{"compound": "tetragonal tin(IV) fluoride", "space_group": "I4₁/amd", "method": "ML-r2SCAN meta-GGA", "glass limit of κ_lat [W/m-K]": 1.09}
{"compound": "tetragonal LaY₃Cu₄", "space_group": "P4/mmm", "method": "ML-r2SCAN meta-GGA", "remark": "probably metallic, and in good metals electrons carry most of the heat", "glass limit of κ_lat [W/m-K]": 0.616}